# A fitted model's guesses for possibly hypothetical materials (not calculations)

Calculations on Mo2CrBa3O6 (#59) with ML-r2SCAN yield a predicted energy band gap of 0.1 eV.